orthorhombic MgCdAs₂P₂C₂ (#65), point defect v_P | ML-r2SCAN with HSE06 band edges (remark: further charges may be stable) | transition level above valence band (0/-1): 0.6 eV
rhombohedral KBaYB₆O₁₂ (#146), point defect v_K | ML-HSE (remark: further charges may be stable) | transition level above valence band (0/-1): 0.8 eV
cubic ordered Mg₀.₂₅Cd₀.₇₅Se (#215), point defect Li_Mg | ML-r2SCAN+rVV10 with HSE06 band edges (remark: further charges may be stable) | transition level above valence band (0/-1): 0.3 eV
C (Fd-3m), Al on C's site | ML-r²SCAN (remark: further charges may be stable) | transition level above valence band (0/-1): 1.1 eV
tetragonal NaCaSb (#129), point defect Ge_Sb | ML-HSE (remark: further charges may be stable) | transition level above valence band (0/-1): 0.6 eV
monoclinic PbTi₃O₇ (#11), point defect Cu_Ti | ML-HSE (remark: further charges may be stable) | transition level above valence band (0/-1): 0.5 eV
tetragonal calcium stannate (#140), point defect Ga_Sn | ML-HSE (remark: further charges may be stable) | transition level above valence band (0/-1): 0.8 eV
rhombohedral CaY₂ZrO₆ (#146), point defect N_O | ML-r2SCAN with HSE06 band edges (remark: further charges may be stable) | transition level above valence band (0/-1): 2.3 eV
tetragonal KLiLaNbO₅ (#129), point defect v_K | ML-HSE (remark: further charges may be stable) | transition level above valence band (0/-1): 0.7 eV
cubic ordered InAs₀.₇₅P₀.₂₅ (#215), point defect Pᵢ | ML-r2SCAN with HSE06 band edges (remark: further charges may be stable) | transition level above valence band (0/-1): 0.8 eV
Sr4MgSi2N6 (Fddd), Mg vacancy | ML-HSE (remark: further charges may be stable) | transition level above valence band (0/-1): 0.7 eV
rhombohedral Y₃FeO₆ (#148), point defect Yᵢ | ML-DD-RSH-CAM (remark: further charges may be stable) | transition level above valence band (0/-1): 4.8 eV
BaHf2O5 (C2/m), Sc on Hf's site | ML-r2SCAN with HSE06 band edges (remark: further charges may be stable) | transition level above valence band (0/-1): 1.0 eV
tetragonal germanium disulfide (#122), point defect F_S | ML-HSE (remark: further charges may be stable) | transition level above valence band (0/-1): 2.0 eV
tetragonal LiMg₂InS₄ (#121), point defect Li_Mg | ML-DD-RSH-CAM (remark: further charges may be stable) | transition level above valence band (0/-1): 1.6 eV
rhombohedral boron oxyfluoride (#148), point defect F_O | ML-HSE (remark: further charges may be stable) | transition level above valence band (0/-1): 6.5 eV
monoclinic C₁₆H₆O₈Pb₂ (#12), point defect F_O | ML-r2SCAN+rVV10 with HSE06 band edges (remark: further charges may be stable) | transition level above valence band (0/-1): 2.9 eV
monoclinic Sr₉Ag₂Zn₄O₁₄ (#12), point defect v_O | ML-HSE (remark: further charges may be stable) | transition level above valence band (0/-1): 3.3 eV
triclinic Tm₃Mo₄O₁₆F (#2), point defect O_F | ML-r2SCAN with HSE06 band edges (remark: further charges may be stable; 4f levels left out) | transition level above valence band (0/-1): 2.1 eV
Ac3CuSiSe7 (P63), Ac vacancy | ML-HSE (remark: further charges may be stable) | transition level above valence band (0/-1): 0.4 eV
monoclinic Mg₂Ge₂AsP₃ (#5), point defect v_P | ML-r2SCAN with HSE06 band edges (remark: further charges may be stable) | transition level above valence band (0/-1): 0.9 eV
Zn3Mo2O9 (P21/m), Co on Zn's site | ML-HSE (remark: further charges may be stable) | transition level above valence band (0/-1): 4.2 eV
tetragonal BaB₂C₂ (#140), point defect Cᵢ | ML-r2SCAN with HSE06 band edges (remark: further charges may be stable) | transition level above valence band (0/-1): 0.7 eV
tetragonal In₂Ti₂O₅Se₂ (#139), point defect Ga_Ti | ML-DD-RSH-CAM (remark: further charges may be stable) | transition level above valence band (0/-1): 0.1 eV